According to an ML model of the study of a defect (r2SCAN+rVV10, against HSE06's band edges), interstitial cesium (Cs_i) in Ag2BaSiTe4 (I222) (remark: further charges may be stable) has a defect formation energy E_f (E_F at midgap, most favorable chemical potentials) of 2.8 eV. According to ML-r2SCAN with HSE06 band edges, Nb on Hf's site in HfO2 (P42/nmc) (in the growth that favours it most) (remark: further charges may be stable) has a defect formation energy E^f for a mid-gap Fermi level of 0.4 eV. At the ML-r2SCAN+rVV10 with HSE06 band edges level, a missing zinc atom (v_Zn) in ordered Mg0.5Cd0.25Zn0.25Te (I-42m) (Δμ at the growth limit of lowest defect ΔH_f) (remark: further charges may be stable) shows a defect formation energy E^f for a mid-gap Fermi level of 1.2 eV. At the ML-r2SCAN with HSE06 band edges level, a native cadmium interstitial (Cd_i) in CdMg2O3 (Cmc21) (Δμ at the growth limit of lowest defect ΔH_f) (remark: further charges may be stable) shows a defect formation energy E^f for a mid-gap Fermi level of 1.8 eV. At the ML model of the study of a defect (r2SCAN+rVV10, against HSE06's band edges) level, interstitial sodium (Na_i) in HgAg2SiSe3S (Cm) (remark: further charges may be stable) shows a defect formation energy E_f (E_F at midgap, most favorable chemical potentials) of 0.8 eV. According to an ML model of the study of a defect (r2SCAN+rVV10, against HSE06's band edges), interstitial nitrogen (N_i) in ordered Al0.5Ga0.5Sb (F-43m) (remark: further charges may be stable) has a defect formation energy E_f (E_F at midgap, most favorable chemical potentials) of 3.7 eV. At the ML-r2SCAN with HSE06 band edges level, substitutional antimony on the germanium site (Sb_Ge) in germanium dioxide (GeO2) (Pbcn) (Δμ at the growth limit of lowest defect ΔH_f) (remark: further charges may be stable) shows a defect formation energy E^f for a mid-gap Fermi level of -0.4 eV. According to ML-r2SCAN+rVV10 with HSE06 band edges, substitutional barium on the potassium site (Ba_K) in InLiK2As2 (Cmce) (Δμ at the growth limit of lowest defect ΔH_f) (remark: further charges may be stable) has a defect formation energy E^f for a mid-gap Fermi level of 0.1 eV. According to ML-r2SCAN with HSE06 band edges, substitutional thulium on the calcium site (Tm_Ca) in ZrCaGe2O7 (P21/c) (Δμ at the growth limit of lowest defect ΔH_f) (remark: further charges may be stable) has a defect formation energy E^f for a mid-gap Fermi level of -0.4 eV. At the ML-r2SCAN with HSE06 band edges level, Mg on Y's site in Cs3Y(PO4)2 (P21) (in the growth that favours it most) (remark: further charges may be stable) shows a defect formation energy E^f for a mid-gap Fermi level of -0.2 eV. At the ML-r2SCAN with HSE06 band edges level, Ba on Ca's site in Ca11Al14O32 (C2) (in the growth that favours it most) (remark: further charges may be stable) shows a defect formation energy E^f for a mid-gap Fermi level of 0.6 eV. At the ML-r2SCAN with HSE06 band edges level, substitutional silver on the zinc site (Ag_Zn) in ordered Mg0.75Zn0.25O (P4/mmm) (Δμ at the growth limit of lowest defect ΔH_f) (remark: further charges may be stable) shows a defect formation energy E^f for a mid-gap Fermi level of 1.7 eV. At the ML model of the study of a defect (r2SCAN, against HSE06's band edges) level, substitutional chlorine on the oxygen site (Cl_O) in Zr2HfGeO8 (I-42m) (remark: further charges may be stable) shows a defect formation energy E_f (E_F at midgap, most favorable chemical potentials) of 2.2 eV. According to an ML model of the study of a defect (r2SCAN+rVV10, against HSE06's band edges), interstitial lithium (Li_i) in Al2Ba3P4 (C2/c) (remark: further charges may be stable) has a defect formation energy E_f (E_F at midgap, most favorable chemical potentials) of 0.3 eV. According to ML-r2SCAN with HSE06 band edges, substitutional nitrogen on the tellurium site (N_Te) in ruthenium ditelluride (RuTe2) (Pa-3) (Δμ at the growth limit of lowest defect ΔH_f) (remark: further charges may be stable) has a defect formation energy E^f for a mid-gap Fermi level of 4.4 eV. At the ML-r2SCAN with HSE06 band edges level, substitutional chlorine on the oxygen site (Cl_O) in Ba6SrHfB6O18 (R-3) (Δμ at the growth limit of lowest defect ΔH_f) (remark: further charges may be stable) shows a defect formation energy E^f for a mid-gap Fermi level of 1.8 eV. At the ML model of the study of a defect (r2SCAN+rVV10, against HSE06's band edges) level, interstitial fluorine (F_i) in mercury sulfide (HgS) (P3221) (remark: further charges may be stable) shows a defect formation energy E_f (E_F at midgap, most favorable chemical potentials) of 0.9 eV. According to ML-r2SCAN with HSE06 band edges, substitutional cobalt on the boron site (Co_B) in Ba2CaB2O6 (C2/m) (Δμ at the growth limit of lowest defect ΔH_f) (remark: further charges may be stable) has a defect formation energy E^f for a mid-gap Fermi level of 0.6 eV. At the ML-r2SCAN+rVV10 with HSE06 band edges level, substitutional oxygen on the tellurium site (O_Te) in Ga3CuAs2Te2 (P-4m2) (Δμ at the growth limit of lowest defect ΔH_f) (remark: further charges may be stable) shows a defect formation energy E^f for a mid-gap Fermi level of 1.8 eV. According to an ML model of the study of a defect (r2SCAN+rVV10, against HSE06's band edges), a missing tellurium atom (v_Te) in Ga3Tl3Mg2Te8 (P212121) (remark: further charges may be stable) has a defect formation energy E_f (E_F at midgap, most favorable chemical potentials) of 1.6 eV. According to ML-r2SCAN with HSE06 band edges, La vacancy in LaMgAsO5 (P21/c) (in the growth that favours it most) (remark: further charges may be stable) has a defect formation energy E^f for a mid-gap Fermi level of 3.3 eV. According to ML-r2SCAN with HSE06 band edges, a missing calcium atom (v_Ca) in Ca3OS2 (P-3m1) (Δμ at the growth limit of lowest defect ΔH_f) (remark: further charges may be stable) has a defect formation energy E^f for a mid-gap Fermi level of 1.1 eV. According to ML-r2SCAN+rVV10 with HSE06 band edges, Np on Y's site in Rb2YNpTe4 (P2/m) (in the growth that favours it most) (remark: further charges may be stable) has a defect formation energy E^f for a mid-gap Fermi level of 0.0 eV. According to ML-r2SCAN with HSE06 band edges, a missing barium atom (v_Ba) in Ruddlesden–Popper In2La2BaO7 (Δμ at the growth limit of lowest defect ΔH_f) (remark: further charges may be stable) has a defect formation energy E^f for a mid-gap Fermi level of 1.0 eV. According to an ML model of the study of a defect (r2SCAN+rVV10, against HSE06's band edges), interstitial oxygen (O_i) in ordered Hg0.4Cd0.4Mg0.2Se (I-4m2) (remark: further charges may be stable) has a defect formation energy E_f (E_F at midgap, most favorable chemical potentials) of 2.2 eV. According to ML-r2SCAN with HSE06 band edges, substitutional nitrogen on the selenium site (N_Se) in ordered SnTe0.5Se0.5 (Pmc21) (Δμ at the growth limit of lowest defect ΔH_f) (remark: further charges may be stable) has a defect formation energy E^f for a mid-gap Fermi level of 2.3 eV. At the ML-r2SCAN with HSE06 band edges level, substitutional chlorine on the selenium site (Cl_Se) in Ba2B4Se13 (P21/c) (Δμ at the growth limit of lowest defect ΔH_f) (remark: further charges may be stable) shows a defect formation energy E^f for a mid-gap Fermi level of 1.0 eV. At the ML-r2SCAN+rVV10 with HSE06 band edges level, La on Ba's site in BaYCuTe3 (Cmcm) (in the growth that favours it most) (remark: further charges may be stable) shows a defect formation energy E^f for a mid-gap Fermi level of 0.3 eV. At the ML model of the study of a defect (r2SCAN, against HSE06's band edges) level, a missing oxygen atom (v_O) in HfZnNa2O6 (R3) (remark: further charges may be stable) shows a defect formation energy E_f (E_F at midgap, most favorable chemical potentials) of 0.6 eV. According to an ML model of the study of a defect (r2SCAN, against HSE06's band edges), Al on Ge's site in Mg2SnGeP4 (I-4) (remark: further charges may be stable) has a defect formation energy E_f (E_F at midgap, most favorable chemical potentials) of 0.4 eV. According to ML-r2SCAN+rVV10 with HSE06 band edges, substitutional phosphorus on the tellurium site (P_Te) in Na2Te3 (Cmc21) (Δμ at the growth limit of lowest defect ΔH_f) (remark: further charges may be stable) has a defect formation energy E^f for a mid-gap Fermi level of 0.9 eV. According to an ML model of the study of a defect (r2SCAN+rVV10, against HSE06's band edges), W on Nb's site in RbUNbO6 (Imma) (remark: further charges may be stable) has a defect formation energy E_f (E_F at midgap, most favorable chemical potentials) of -1.0 eV.